Values estimated by a neural network

ML-r²SCAN run on (100) GaInZnTe4 surface (I-4, #82) finished: valence band maximum below the vacuum level = 5.47 eV